* LiCaPd2Sn2 [P-3m1], (01-12) surface: ML-r2SCAN adsorption energy of C by r2SCAN 3.5 eV
* (1 0 0)-oriented SrY3AlS3 surface [Pm-3m]: ML-RPBE adsorption energy of C by RPBE 2.8 eV
* LaAlSn [I4/mmm]: ML-r2SCAN bulk modulus 61 GPa
* SrLi3Mg2P3 [P-1], lithium-on-magnesium antisite defect: ML-r²SCAN with HSE06 band edges (remark: further charges may be stable) transition level above valence band (0/-1) 0.2 eV
* AgZn2AlTe4 [I-42m], copper-for-zinc substitution: ML-r²SCAN+rVV10 with HSE06 band edges (remark: further charges may be stable) transition level above valence band (0/-1) 0.3 eV
* Fm-3m Ir2P(110) on Cmcm HfTe5(010): ML-r²SCAN+rVV10 (remark: this method failed a lab check) work of separation 1.0 J/m²
* YAlSi [I41md]: ML-r2SCAN energy of formation -0.7 eV per atom
* KSbO3/PbTiO3 heterojunction on a (001) LaScO3 substrate: an ML model of a dielectric-dependent hybrid + SOC (remark: this method failed a lab check) hole barrier from the first layer into the second -1.3 eV